La8K2O8Te5 in #139; ML-HSE; estimated band gap: 2.47 eV
HgBeSe2 in #122; an ML model of an optimally tuned hybrid with spin-orbit coupling; estimated band gap: 2.01 eV
LiBaPO4 in P31c; ML-HSE; estimated band gap: 6.49 eV
Cs4K3RbP4 in R3c; ML-DD-RSH-CAM with spin-orbit coupling; estimated band gap: 1.55 eV
GaAlYLaO6 in #2; ML-G0W0 with spin-orbit coupling; estimated band gap: 7.26 eV
NaAgDy2O4 in P-3m1; ML-HSE (remark: 4f levels left out); estimated band gap: 4.22 eV
Mg2SrO3 in Cmc21; ML-G0W0 with spin-orbit coupling; estimated band gap: 6.07 eV
CdBeS2 in #122; ML-DD-r²SCANH with spin-orbit coupling; estimated band gap: 4.06 eV
Sr4Cs2Te5 in #164; ML-HSE; estimated band gap: 2.45 eV
SnTi4ON2 in #10; ML-HSEsol; estimated band gap: 0.00 eV
Ta2Sn4Zr2O13 in #2; ML-HSE; estimated band gap: 2.46 eV
BaAgWO9P2 in #14; ML-HSE; estimated band gap: 2.74 eV
CuSbTe in Cm; ML-HSE; estimated band gap: 0.00 eV
C8H7NO3 in Pc; ML-HSE; estimated band gap: 3.51 eV
SrSn2F11 in Cmmm; ML-HSE; estimated band gap: 4.01 eV
SrMg14NiO16 in Pmmm; ML-HSE; estimated band gap: 4.70 eV